Estimates, from a fitted model

Columns: ML-estimated band gap [eV]; ML-estimated formation energy [eV per atom]; ML-estimated bulk modulus B [GPa]; ML-estimated Debye temperature θ_D [K]; ML-estimated thermal conductivity [W/(m K)]
In2SiSnS6 | 2.07 -0.70 32 230 0.80
Li0.1Na0.9AsSe2 | 1.72 -0.61 21 190 0.8
Ta0.5Hf0.5N0.9O1.1 [P21/c] | 2.12 -2.45 240 470 4.2
LiBaPSe4 | 2.61 -1.17 26 190 1.1
GaCuOS | 2.22 -1.14 90 340 3.1
Pb0.86Sn0.14Se0.94Te0.06 | 0.10 -0.48 51 180 1.0
CsLaSe2 | 3.20 -2.03 34 190 1.5
Mg0.78Co0.22O | 3.84 -2.70 160 800 12